Rough figures, taken from calculations and perturbed at random

With approximate HSE06 hybrid DFT, we obtain for the (Al_{B} + V_{B}) complex in hexagonal BN (remark: Al_B–v_B(-2) has rearranged away from the named sites) a transition level above valence band (-1/-2) of 3.08 eV.